# Approximate values from a learned model for materials that may not exist

Mg7Ge9O24 (P1) | ML-r2SCAN | G-modulus: 63 GPa
monoclinic Ge2 La2 O9 Sr2 (P2_1/c, monoclinic), La and Ge on each other's sites, charge: 0 | ML-r2SCAN | E_f (close antisite pair): 3.91 eV
Ru (10-11)/1L-WSSe (S side down) junction | ML-r2SCAN+rVV10 with HSE06 band edges (remark: this method failed a lab check) | Schottky barrier height for electrons: 0.74 eV
rhombohedral C1 F1 Li3 O3 (R-3c, rhombohedral), F vacancy (V_F) | ML-DD-RSH-CAM (remark: further charges may be stable) | (0/1-) level relative to the valence band maximum: 9.22 eV
Pm-3m RuAl (100)/P6_3mc MgO (10-10) | ML-r2SCAN+rVV10 with HSE06 band edges (remark: this method failed a lab check) | Schottky barrier height for electrons: 2.40 eV
VP2O7 (P21/c) | ML-r2SCAN+U | conduction-band effective mass: 7.7 m_0
tetragonal Ca1 Cs3 F7 (P4/mbm, tetragonal) | ML-r2SCAN+U | bulk modulus B0: 29.9 GPa
tetragonal Al1 Cu1 S4 Zn2 (I-4, tetragonal), neutral Al vacancy (V_Al), Al-rich | ML-r2SCAN | E_form: 4.98 eV
NdAlOSe2 (C2/m) | ML-r2SCAN | bulk modulus B0: 88 GPa
glassy (ZrO2)0.541(SiO2)0.227(HfO2)0.151(La2O3)0.081 | ML-r2SCAN+rVV10 (remark: a learned potential made the glass) | energy of formation ΔEf: -3.55 eV/atom
hexagonal Cu3 Ge1 Mg2(10-11) (P6_3/mmc, hexagonal) | ML-r2SCAN+rVV10 | workfunction: 3.84 eV
cubic ordered Sn0.5Si0.5Cl4(210) (P2_13, cubic) | ML-r2SCAN+rVV10 | VBM depth below vacuum: 8.02 eV
tetragonal Mg1 O4 Sb2 (P4_2/mbc, tetragonal), Li replacing Mg (Li_Mg) | ML-r2SCAN with HSE06 band edges (remark: further charges may be stable) | (0/1-) level relative to the valence band maximum: 0.76 eV
SrTiV2O8 (P-3m1), (10-10) surface | ML-r2SCAN | VBM depth below vacuum: 8.30 eV
tetragonal Al1 Pt5 Si1 (P4/mmm, tetragonal) | ML-r2SCAN | G-modulus: 94 GPa
Si18.4Ta8.6Sc5.9O67.1 glass | ML-r2SCAN (remark: a learned potential made the glass) | per-atom formation energy: -3.04 eV/atom
P6_3mc ZnS (10-10) [4H polytype] with a P6_3/mmc Ti2AlN (0001) overlayer | ML-r2SCAN+rVV10 (remark: this method failed a lab check) | work of separation: 2.52 J/m²
B9H27C16S4O18 (P21/c) | ML-r2SCAN+rVV10 | estimated electronic band gap: 3.17 eV
cubic Ba1 Be3 Te4 (P-43m, cubic) | ML-r2SCAN+rVV10 | isotopically pure average lattice thermal conductivity at 300 K (r2SCAN, BTE): 3.9 W m⁻¹ K⁻¹
KRb2As (Fm-3m), (110) surface | ML-r2SCAN+rVV10 | VBM depth below vacuum: 2.01 eV
monoclinic As2 Bi1 La4 Te1 (P2/m, monoclinic) | ML-r2SCAN+rVV10 | G-modulus: 37.4 GPa
cubic CdIn2S4 | ML-r2SCAN and r2SCAN+rVV10 | electronic contribution to the dielectric constant: 6.36
tetragonal Ca1 O1 Sc1 Sr2 (P4/mmm, tetragonal) | ML-r2SCAN+rVV10 | plasma frequency: 2.23 eV
triclinic Mg13 Mn2 (P-1, triclinic) | ML-r2SCAN | ΔHf: 0.07 eV/atom